Estimates for ideal, clean interfaces

ML-predicted r²SCAN+rVV10 predicts that monoclinic Pt5Se4 (001) deposited on tetragonal Mn2Au (001) has an interface separation energy of 2.26 J m⁻².